Machine-learning estimates, not calculations

According to surrogate HSE06, the first-neighbour pair formed by one Te atom in place of a host O atom and a single Si atom replacing Hf in monoclinic HfO2 (remark: shallow levels aren't counted) has a transition level above valence band (+4/+2) of 1.63 eV.

At the ML-predicted HSE06 level, Si occupying one O site paired with the Cr_i defect at nearest-neighbour distance in θ-Al2O3 (C2/m) (remark: shallow levels aren't counted) shows a E(+4/+2) − E_VBM of 1.39 eV.

At the ML-predicted HSE06 level, a nearest-neighbor pair of tantalum on the zirconium site and a B_Zr substitution in monoclinic ZrO2 (remark: shallow levels aren't counted) shows a 0/-1 charge-state transition energy above the VBM of 4.78 eV.

At the ML-HSE06 level, K on Ga's site next to K on Ga's site in β-Ga2O3 (remark: shallow levels aren't counted) shows a -2/-3 ionization level above the VBM of 2.26 eV.

According to ML-estimated HSE06, scandium at a silicon site paired with interstitial hydrogen in α-quartz SiO2 (remark: shallow levels aren't counted) has a transition level above valence band (+1/0) of 0.52 eV.

According to estimated HSE06, interstitial Cl next to interstitial Li in wurtzite GaN (remark: shallow levels aren't counted) has a transition level above valence band (+1/0) of 2.06 eV.

According to surrogate HSE06, the first-neighbour pair formed by the Nb_La substitutional defect and substitutional F on the O site in hexagonal La2O3 (remark: shallow levels aren't counted) has a (0/-1) level measured from the valence band maximum of 4.86 eV.

According to ML-predicted HSE06, the Sc_Zr-Si_Hf complex in HfZrO4 (Pc) (an ordered alloy) (remark: shallow levels aren't counted) has a transition level above valence band (0/-1) of 1.14 eV.

According to ML-estimated HSE06, the C_Si-Cl_C complex in 3C-SiC (remark: shallow levels aren't counted) has a +2/+1 charge-state transition energy above the VBM of 1.52 eV.

According to surrogate HSE06, one Hf atom in place of a host Si atom directly beside Sb on the Si sublattice in beta-Si3N4 (remark: shallow levels aren't counted) has a -2/-3 ionization level above the VBM of 5.15 eV.

At the ML-predicted HSE06 level, the 1NN complex of the La_Al substitutional defect with the Zn-on-Al substitution in wurtzite AlN (remark: shallow levels aren't counted) shows a position of the 0/-1 level above the VBM of 1.31 eV.

At the ML-estimated HSE06 level, Ga on Ge's site next to interstitial Ni in rutile GeO2 (P42/mnm) (remark: shallow levels aren't counted) shows a transition level above valence band (+1/0) of 2.31 eV.